Within ML-r2SCAN meta-GGA, Li(MgF4)F (space group C2/c) is found to have a κ_min of 1.28 W m-1 K-1.
monoclinic AgMn3Y2Ca3S9 (space group Cm, No. 8) was studied in ML-r2SCAN meta-GGA, where its κ_min equals 0.802 W m-1 K-1.
Pd3In4Zr (space group I4/mmm) was studied in ML-r2SCAN meta-GGA (remark: probably metallic, and in good metals electrons carry most of the heat), where its κ_min equals 0.639 W m-1 K-1.
monoclinic In3PdCa6 (space group P2_1/m, No. 11) was studied in ML-r2SCAN meta-GGA (remark: probably metallic, and in good metals electrons carry most of the heat), where its κ_min equals 0.481 W m-1 K-1.